Approximate values from a learned model for real and hypothetical materials:

Calculations on Cd₁₆RuSi₁₅N₃₂ (#1) with ML-DFT-HSE06 yield a predicted VBM–CBM gap of 1.76 eV. With ML-r2SCAN+rVV10 with HSE06 band edges, we obtain for Pd₃Sn (110) (Pm3̄m) on an AlInN₂ (100) (Pmc2₁) [wurtzite (11-20)] substrate (remark: this method failed a lab check) a Schottky barrier to the conduction band of 1.13 eV. With ML-DFT-HSE06, we obtain for Bi₂Sb₄Te₅S₅ (#51) a predicted VBM–CBM gap of 0.42 eV. With ML-DFT-r2SCAN, we obtain for the HfAl₃/BeTe (001) interface a specific interface energy γi of 1.00 J/m2. Calculations on a (123̄2) slab of Pb₄Zr₃MnO₁₂ (lead zirconium manganese oxide) (#160) with ML-DFT-r2SCAN yield a surface energy σ of 0.99 J/m2. With ML-r2SCAN+rVV10, we obtain for Ge (100) (Fd3̄m) covered by Fe₄N (110) (Pm3̄m) (remark: this method failed a lab check) a W_sep of 2.92 J/m2. With ML-DFT-r2SCAN, we obtain for Sr₃Si₆O₉N₄(011̄1) (#143) a surface energy σ of 1.35 J/m2. Calculations on a dilute Rh solute in fcc aluminum with ML-DFT-r2SCAN yield a heat of solution with respect to the pure elemental solute of -2.19 eV.